These calculated values have been blurred a little, so none is exact.

Approximate HSE06 predicts the metastable (-2/-1) thermodynamic transition level below the conduction band edge for carbon at the oxygen position next to carbon at the silicon position in α-quartz SiO2 (remark: C_O–C_Si(-2) has rearranged away from the named sites) to be about 2.33 eV.
In approximate HSE06, the association energy for neutral pair from neutral constituents (positive means attraction) associated with N on C's site next to interstitial N in 4H-SiC (P63mc) (remark: N_i can rearrange into a lower defect) is 2.93 eV.
The approximate r2SCAN prediction for the (0/+1) thermodynamic transition level above the valence band edge of a carbon vacancy next to a carbon vacancy in diamond (C) is about 0.51 eV.
Result for aluminum at the hafnium position next to magnesium at the hafnium position in HfO2 (Pca21, No. 29) (remark: the host may rearrange around Al_Hf–Mg_Hf(-1)), approximate r2SCAN level, (-3/-1) thermodynamic transition level above the valence band edge: 0.2 eV.
Density functional theory with approximate r2SCAN puts the energy of segregation to the interface from within Si0.75Ge0.25 for Sb in place of Ge or Si at the interface of Si0.75Ge0.25 on Si(001) (1.69×10¹⁴ per cm²) (remark: the alloy is an ordered stand-in) at 0.0 eV.
For the association energy for C_Si^{+1} + v_Si^{0} + h⁺ → (C_Si–v_Si)^{+2} (positive means attraction) for carbon at the silicon position next to a silicon vacancy defect in β-Si3N4 (remark: C_Si–v_Si(+2) can rearrange into a lower defect; the host may rearrange around C_Si–v_Si(+2); C_Si–v_Si can rearrange into a lower defect; v_Si can rearrange into a lower defect), the approximate HSE06 value is 2.97 eV.
For a system consisting of indium interstitial migration in bixbyite Sc2O3 (q = +3), the approximate HSE06 barrier to long-range migration in three dimensions is 1.32 eV.
